Compound, Space group, System, Functional, Predicted surface gap [eV]
ordered Sc₂Te₀.₅S₂.₅, No. 12, (0 0 1) facet, ML-r2SCAN, 0.19
Sr₃O₂S, No. 164, (10-12) facet, ML-r2SCAN, 2.66
K₂Ba₃SiBr₂Cl₁₀, No. 15, (0 1 0) facet, ML-r2SCAN+rVV10, 4.56
Y₃InS₆, No. 36, (1 0 0) facet, ML-r2SCAN, 1.86
LaSc3Ag2Se6S3, Pban, (101) surface, ML-r2SCAN, 0.51
CaO2, P4/ncc, (001) surface, ML-r2SCAN+U, 3.57
Cs₂MnSiTe₄, No. 70, (0 1 0) facet, ML-r2SCAN+rVV10, 1.23
In3SbSe2S, Pmn21, (010) surface, ML-r2SCAN+rVV10, 0.47
La2FeInO6, R-3, (10-11) surface, ML-r2SCAN+U, 1.58
CaCu₃O₄, No. 223, (3 1 0) facet, ML-r2SCAN+U, 0.11
Ag₂SnSe₂O, No. 2, (1 0 0) facet, ML-r2SCAN+rVV10, 0.36
La₃AuSnSe₇, No. 173, (11-20) facet, ML-r2SCAN, 1.13
Y3Tl3Se4S2, Cm, (20-1) surface, ML-r2SCAN+rVV10, 1.46
NiTeO₄, No. 63, (0 0 1) facet, ML-r2SCAN+U, 1.49
NaKMo₃O₁₀, No. 2, (0 1 1) facet, ML-r2SCAN, 3.40
Sr2Ca3Sn2Bi6O24, Cc, (101) surface, ML-r2SCAN, 0.42
Mg₃Mn₄Cr₂Ge₆O₂₂, No. 15, (0 1 0) facet, ML-r2SCAN+U, 1.28
CN, No. 216, (2 1 0) facet, ML-r2SCAN, 1.41
UO3, Cmcm, (111) surface, ML-r2SCAN, 1.74
BaSc₂NiO₅, No. 71, (1 0 0) facet, ML-r2SCAN+U, 2.56
GdCrS₃, No. 62, (1 0 0) facet, ML-r2SCAN, 0.44
Sn3Cr4(PO4)6, P-1, (110) surface, ML-r2SCAN+U, 1.74
Rb₂PbO₂, No. 15, (3 1 -2) facet, ML-r2SCAN, 1.98
Ce₂Si₂O₇, No. 14, (0 0 1) facet, ML-r2SCAN+U, 1.55